According to ML-HSE06, the MnO$_6$SnY$_2$ (01$\bar{1}$5) surface [#146] (from the bulk band edges) has an ionization energy of 5.9 eV. At the ML-HSE06 level, the F$_5$Gd$_3$OS (10$\bar{1}$) surface [#6] (from the bulk band edges) shows an ionization energy of 6.6 eV. At the ML-HSE06 level, the AgFLaP (001) surface [#129] (from the bulk band edges) shows an ionization energy of 4.1 eV. According to ML-HSE06, the O$_6$PdTeW (22$\bar{1}$) surface [#9] (from the bulk band edges) has an ionization energy of 7.2 eV. At the ML-r2SCAN level, the HfN$_3$P (22$\bar{1}$) surface [#15] (from the bulk band edges) shows an ionization energy of 6.5 eV. At the ML-HSE06 level, the (110) surface of CdZnSi2O6 [C2/c] (from the bulk band edges) shows an ionization energy of 8.6 eV. At the ML-HSE06 level, the CrMnO$_6$V (201) surface [#102] (from the bulk band edges) shows an ionization energy of 7.6 eV. According to ML-HSE06, the (100) surface of HgMgTe2 [Pmn21] (from the bulk band edges) has an ionization energy of 5.7 eV. According to ML-HSE06, the Ge$_2$La$_6$MgSe$_{14}$ (10$\bar{1}$0) surface [#143] (from the bulk band edges) has an ionization energy of 5.5 eV. According to ML-r2SCAN, the O$_{16}$SrTa$_6$ (010) surface [#8] (from the bulk band edges) has an ionization energy of 7.0 eV. According to ML-r2SCAN+rVV10, the BiISr$_2$ (311) surface [#227] (from the bulk band edges) has an ionization energy of 3.6 eV. At the ML-r2SCAN level, the (010) surface of BaSb2O6 [Pbam] (from the bulk band edges) shows an ionization energy of 6.0 eV.